Surrogate-model predictions

Ga (010)/Na$_2$O (111) by surrogate r2SCAN+rVV10 (remark: this method failed a lab check: a work of adhesion's change between two substrates) → separation work 0.75 J m⁻²
Sr(001) on ReB2(10−10) (rhenium diboride structure) by surrogate r2SCAN+rVV10 (remark: this method has passed no lab check, and failed one on pairs that react) → separation work 2.35 J m⁻²